Estimated by a model fitted to DFT

Crystal  Space group  System  Method  Migration barrier [eV]
ZrO2  P42/nmc  Fe migration by the interstitial mechanism, tetragonal, charge +1  ML-r2SCAN  2
GaP  F-43m  N migration by the interstitial mechanism, zinc-blende, charge +2  estimated r2SCAN  1.5
carborundum  F-43m, No. 216  vacancy-mediated niobium diffusion on the silicon sublattice, 3C, net charge 0  surrogate HSE06  4.9
yttrium oxide fluoride  R-3m, No. 166  diffusion of interstitial ruthenium, rhombohedral, triply positive  surrogate r2SCAN  2.28
CdTe  F-43m  S migration by the interstitial mechanism, zinc-blende, charge -2  ML-predicted r2SCAN  1.03
aluminum(III) oxide  R-3c, No. 167  diffusion of interstitial tantalum, corundum, singly positive  ML-estimated r2SCAN  2.79